Ag2Te2Se (C2/m) by ML-r2SCAN+rVV10 → shear modulus 8.9 GPa
Bi(0001) on a Ti-terminated Ti5Si3(10−11) substrate by ML-r2SCAN+rVV10 (remark: this method failed a lab check) → work of interfacial separation per unit area 1.79 J/m²
Li2CN2(101) on Ga2AsP(100) [zincblende (110)] by ML-r2SCAN+rVV10 with HSE06 band edges → valence band offset (Li2CN2 relative to Ga2AsP) -1.74 eV
Ti5TaO12 (titanium tantalum oxide) (C2/m, No. 12) by ML-r2SCAN+U → formation energy per atom -3.27 eV per atom
a-SiO2 with a Pt3Au metal gate by ML-DFT-r2SCAN (remark: a learned potential made the glass; this method failed a lab check) → effective work function (EWF) 5.07 eV
Mg3HgZn12Se16 (magnesium mercury zinc selenide) (I-4m2, No. 119) by ML-DFT-r2SCAN → ε_elec from r2SCAN 6.11
SrScPt2Ga2 intermetallic (P-3m1, No. 164) by ML-DFT-r2SCAN → shear modulus 32.3 GPa
Nb4CN(10-1) slab (C2/m, No. 12) by ML-r2SCAN+rVV10 → E_vac − EF 3.73 eV